Read every value below as a machine-learned estimate of what the stated method would give, not as a calculation or measurement. Some random noise has been added.

With exchange and correlation described by ML-predicted HSE06, the defect-defect binding energy for S on the Ge sublattice paired with Bi occupying one Ge site at nearest-neighbour distance in SiGe (remark: all defects neutral) is about 0.4 eV.
If ML-predicted HSE06 is used for a complex of one As atom in place of a host Si atom and substitutional Sr on the Si site at nearest-neighbour separation in SiGe, ordered as zinc blende (the real alloy is random), the resulting binding energy (cost of moving the two defects far apart, all species neutral) is 1.6 eV.
For Au at an interstitial site bound to a vacancy whose nearest neighbours include four B in Ge, the trapping energy (energy released when the neutral cluster binds one more neutral interstitial) expected from ML-predicted HSE06 is 4.6 eV.
The ML-predicted HSE06 result for the total binding energy (fully separated minus clustered, neutral charge states throughout) of a dopant-vacancy complex of composition Zn3NV in Si (Fd-3m) is 7.3 eV.
We consider the nearest-neighbour pair of a single Ta interstitial and Se at a site normally held by Si in SiGe, ordered as zinc blende (the real alloy is random), for which the ML-predicted HSE06 binding energy (drop in energy from two distant neutral defects to one neutral pair) is 0.4 eV.
For SiGe, ordered as zinc blende (the real alloy is random) with a single Pd atom replacing Si sitting right next to the Au_Si substitutional defect, we find the ML-predicted HSE06 complex binding energy (sum of the two neutral formation energies minus that of the neutral pair) to be 0.7 eV.
According to ML-predicted HSE06, the binding energy (neutral pair relative to its separate neutral parts, positive if bound) for Al at an interstitial site next to interstitial B in SiGe (F-43m) equals about 1.76 eV.
Applied to an extra N atom between lattice sites attached to a complex of one vacancy and one N on adjoining lattice sites in Si, ML-predicted HSE06 gives the neutral-interstitial binding energy as 4.3 eV.
The attachment energy (one extra neutral interstitial joining a neutral cluster, positive if bound) that ML-predicted HSE06 assigns to an interstitial Ni atom attached to a single N2V defect in Si (Fd-3m) is 1.9 eV.
If you need the binding energy (energy released when two neutral defects form a neutral pair) for a complex of Br at a site normally held by Si and substitutional Sb on the Si site at nearest-neighbour separation in silicon, ML-predicted HSE06 gives 1.21 eV.
Q: What is the ML-predicted HSE06 total complex binding energy (summed formation energies of the neutral constituents minus that of the neutral cluster) for the vacancy-centred SeTeV cluster in silicon? A: 5.9 eV.
ML-predicted HSE06 neutral-pair binding energy (positive when the pair is more stable than its separate neutral parts) for O at an interstitial site as a nearest neighbour of the Pd_i defect in SiGe, ordered as zinc blende (the real alloy is random): 0.7 eV.
In the ML-predicted HSE06 description of Br substituting for Si next to Be on the Si sublattice in SiGe (F-43m), the defect binding energy (pair and separate parts all uncharged, positive means bound) is 1.9 eV.
Within the ML-predicted HSE06 approximation, the interstitial trapping energy (energy before capture minus energy after, neutral charge states throughout) for the S interstitial added to the vacancy-centred Sb4V cluster in silicon takes the value 0.41 eV.
The ML-predicted HSE06 prediction for the binding energy of substitutional Hf directly beside W at a site normally held by Si in Si (remark: all defects neutral) is 2.23 eV.
[ML-predicted HSE06] The binding energy (neutral pair relative to its separate neutral parts, positive if bound) for the 1NN complex of substitutional Ni on the Si site with one Nb atom in place of a host Ge atom in SiGe is 2.08 eV.
In the ML-predicted HSE06 description of a complex of the Nb interstitial and interstitial Zr at nearest-neighbour separation in SiGe (F-43m), the pair stabilization energy (energy saved by combining two neutral defects into a neutral complex) is about 1.5 eV.
For C occupying one Si site in the first coordination shell of Br at a site normally held by Si in SiGe (F-43m), the ML-predicted HSE06 defect-pair binding energy (all species neutral, positive for attraction) is about 0.5 eV.
